Machine-learning estimates, not calculations

ML-HSE06 predicts that a Pd_C substitution paired with a Mn_i interstitial in 4H-SiC has a pair binding energy (Pd_C(+1) + Mn_i(+1) → Pd_C–Mn_i(+2)) of 1.23 eV.

ML-predicted HSE06 gives La substituting for Zr with Ga on the O sublattice as its nearest neighbour in Hf0.5Zr0.5O2 in hafnia's polar orthorhombic form, with Hf and Zr in alternate (001) planes (remark: shallow levels aren't counted) a -3/-4 thermodynamic level below the CBM of 0.59 eV.

estimated HSE06 predicts that C on the Sn sublattice next to N occupying one O site in rutile SnO2 has a neutral binding energy of 0.8 eV.

ML-estimated HSE06 predicts that the Ca_Ga-Si_Ga complex in β-Ga2O3 has a binding energy with pair and constituents neutral of 3.98 eV.